Rough figures, taken from calculations and perturbed at random

According to approximate HSE06, the Ca_Ga substitutional defect adjacent to substitutional Be on the Ga site in wurtzite GaN (P63mc) (remark: the host may rearrange around Be_Ga–Ca_Ga(+1)) has a binding energy (positive if they attract) (Be_Ga(0) + Ca_Ga(+1) → Be_Ga–Ca_Ga(+1)) of 1.4 eV. According to approximate HSE06, Ca substituting for Zr immediately neighbouring a single Sr atom replacing Zr in monoclinic ZrO2 (remark: the host may rearrange around Ca_Zr–Sr_Zr(0); the host may rearrange around Ca_Zr(0); the host may rearrange around Sr_Zr(0)) has a binding energy (positive if they attract) (Ca_Zr(0) + Sr_Zr(0) → Ca_Zr–Sr_Zr(0)) of 1.3 eV. According to approximate HSE06, a complex of Cl substituting for C and substitutional N on the C sublattice in 4H-SiC (P63mc) has an energy of the 0/-1 transition below the conduction band bottom of 0.35 eV. At the approximate HSE06 level, Zr migration by the vacancy mechanism in HfO2 (P21/c) (monoclinic, on Hf's site, paired with a vacancy of Hf, charge -4) shows a migration barrier (along [0 0 1]) of 3.01 eV.